Estimates for ideal, clean interfaces

- K₃Sb(10-10) covered by ZrNi₃(10-11): surrogate r2SCAN+rVV10 (remark: this method failed a lab check: work of separation) work of separation 1.21 J/m²
- BaS(100) covered by Cu(111): surrogate r2SCAN+rVV10 (remark: this method failed a lab check: work of separation) work of separation 0.83 J/m²
- Cmcm Hf3AlN(001) on Pm-3m NdB6(111): surrogate r2SCAN+rVV10 work of separation 2.58 J/m²
- cubic C(111) covered by BAs(111)A: surrogate r2SCAN+rVV10 work of separation 5.11 J/m²
- P63/mmc Zn(10-10) on Pm-3m MgPd(100): surrogate r2SCAN+rVV10 work of separation 2.82 J/m²
- Pd₃Sn(100) covered by Hf(10-10): surrogate r2SCAN+rVV10 work of separation 4.55 J/m²
- ThCu₂P₂(0001) covered by Ti₅Se₄(110): surrogate r2SCAN+rVV10 (remark: this method failed a lab check: work of separation) work of separation 0.93 J/m²
- Bi₂Te₃(0001) covered by LaPd₃(111): surrogate r2SCAN+rVV10 (remark: this method failed a lab check: work of separation) work of separation 1.15 J/m²
- ZrNi₃(0001) covered by LaRh₂(111): surrogate r2SCAN+rVV10 work of separation 3.5 J/m²
- WP₂(010) covered by Ru₂B₃(10-12): surrogate r2SCAN+rVV10 work of separation 2.59 J/m²
- film of Ru(0001) on SrO-terminated SrTiO₃(001): surrogate r2SCAN+rVV10 (remark: this method failed a lab check: a work of adhesion's change between two substrates) work of separation 0.88 J/m²
- Ta₄N₅(001) covered by tetragonal MoO₂(001): surrogate r2SCAN+rVV10 work of separation 2.67 J/m²
- As₂Se₃(010) covered by V₈N(100): surrogate r2SCAN+rVV10 (remark: this method failed a lab check: work of separation) work of separation 3.13 J/m²
- I4/mmm WSi2(110) on P6/mmm HfB2(10-11): surrogate r2SCAN+rVV10 work of separation 3.92 J/m²
- AuI(001) covered by TiW(100) [bcc (100)]: surrogate r2SCAN+rVV10 (remark: this method failed a lab check: work of separation) work of separation 1.41 J/m²
- YGa₂(0001) covered by TiSi₂(021) (Cmcm): surrogate r2SCAN+rVV10 work of separation 2.65 J/m²